Surrogate-model predictions

When Ir2Si(001) covered by Cu3Al(021) is calculated with ML-r2SCAN+rVV10, the work of separation is 4.1 J/m^2.

When P-3m1 Co2AlSi2(01-11) on Fm-3m LiF(100) is calculated with ML-r2SCAN+rVV10 (remark: this method failed a lab check: work of separation), the work of separation is 0.57 J/m^2.

We ran ML-r2SCAN+rVV10 on a film of Ir(111) on Ni2B(112) (remark: this method has passed no lab check, and failed one on pairs that react) and found that its work of separation is 4.54 J/m^2.

When P-6m2 TaN(11-20) on I4/mcm Mo5Ge3(110) is calculated with ML-r2SCAN+rVV10, the work of separation is 3.67 J/m^2.

When PdCoO2(01-15) covered by PtSi(011) is calculated with ML-r2SCAN+rVV10, the work of separation is 3.04 J/m^2.

We ran ML-r2SCAN+rVV10 on SrY2O4(001) covered by Pt2Ge3(201) (remark: this method failed a lab check: work of separation) and found that its work of separation is 1.37 J/m^2.

We ran ML-r2SCAN+rVV10 on Fm-3m LuN(100) on Cmc21 Ca3Ti2O7(100) and found that its work of separation is 0.97 J/m^2.

We ran ML-r2SCAN+rVV10 on Sr2NI(0001) covered by Bi2Ir2O7(111) (remark: this method failed a lab check: work of separation) and found that its work of separation is 0.3 J/m^2.